Estimates, from a fitted model

# ML-estimated linear coefficient of thermal expansion [10⁻⁶/K]; ML-estimated atomic volume [Å³/atom]; ML-estimated formation enthalpy [eV per atom]; ML-estimated thermal conductivity κ [W/m·K]
TaMnAl2 [Fm-3m]: 10.7, 14.51, -0.30, 16
Ba10Ca3V6GeO30: 11.2, 15.65, -3.1, 1.9
Gd3AlO6: 9.2, 13.65, -3.7, 3.1
La3LuO6: 9.5, 16.89, -3.8, 3.3
TaPtC2 [Fm-3m, No. 225]: 5.8, 11.42, -0.10, 18
Mn6Br4O2: 19.7, 20.6, -1.2, 2.3
Co1.4Ni0.6N0.658C0.262: 12.2, 9.53, -0.01, 8.0
TlH2: 29.9, 17.12, 0.24, 3.7
VC0.8712N0.0088: 7.7, 9.61, -0.60, 26
Te3I2: 28.1, 37.5, -0.08, 0.73
Ga(OH)2: 18.3, 10.43, -1.4, 5.2
HIrSe2 [R-3m, No. 166]: 10.7, 17.36, -0.25, 6.0
Sr2TmNbO6 [Fm-3m, No. 225]: 8.1, 13.88, -3.4, 2.6
Ho2Pt2O7: 6.9, 11.88, -2.2, 5.8
MnZnSiO4: 6.9, 11.73, -2.5, 2.9
Fe1.98Cd0.02N0.65C0.27: 16.9, 9.91, -0.02, 6.2
Y2Ge2Se7: 9.9, 26.2, -1.1, 1.3
Na24Ge136: 13.5, 22.3, -0.03, 11
MoSi1.9Ge0.1: 8.3, 13.52, -0.44, 22
S0.5O0.5: 30.9, 19.49, -0.9, 4.3
Ti3Nb10As12: 8.9, 17.22, -0.8, 8.0
Rb2Ni2SO6: 21.0, 15.50, -1.7, 2.3
ReCu2O4: 13.4, 14.27, -1.2, 2.1
ZnSe0.91S0.09: 8.1, 22.4, -0.9, 6.5
Mg3(AuO3)2: 10.7, 11.47, -1.8, 5.5
Li4GaPO6: 14.9, 10.02, -2.6, 3.4
Si0.94Ir0.06: 7.3, 17.48, -0.07, 22
K3AsSe4 [P-421c]: 35.8, 31.1, -0.9, 0.9
Fe2Se0.6305S0.0195C0.27: 14.1, 12.70, -0.11, 2.6
ZnCuO3: 9.8, 10.27, -1.0, 5.9
Ti3.7Sn0.3Ir2O: 9.0, 13.96, -1.4, 2.6
LaCO3Cl: 14.7, 14.66, -2.7, 2.8